- BaMgAg2Ga in Imm2: ML-r2SCAN vl 3.31 km s⁻¹
- CoHf₅P₄C₃ in R3̄m, rhombohedral: ML-r2SCAN+rVV10 vl 5.74 km s⁻¹
- NbAu2In3 in P4/mmm: ML-r2SCAN vl 3.55 km s⁻¹
- Ga₉Hf₂Ti in R3̄m, rhombohedral: ML-r2SCAN vl 4.32 km s⁻¹
- MnZn₄Se₅ in P3m1, trigonal: ML-r2SCAN+U vl 4.34 km s⁻¹
- In₂Ca₅C₄ in Cmce, orthorhombic: ML-r2SCAN vl 4.98 km s⁻¹
- Sn₂Nb₂Ca₃SrAs₈ in P4/mmm, tetragonal: ML-r2SCAN vl 4.31 km s⁻¹
- Co₃Ni₂Ta in P4/mmm, tetragonal: ML-r2SCAN vl 5.49 km s⁻¹
- PtY₄Se₂S in P2/m, monoclinic: ML-r2SCAN vl 4.57 km s⁻¹
- MnZnCa₂O₄ in I4̄2m, tetragonal: ML-r2SCAN+U vl 5.90 km s⁻¹
- Dy6BiY2S3 in C2/m: ML-r2SCAN+rVV10 vl 3.98 km s⁻¹
- Rh₅Ca₂Ge₄ in Fmmm, orthorhombic: ML-r2SCAN vl 5.18 km s⁻¹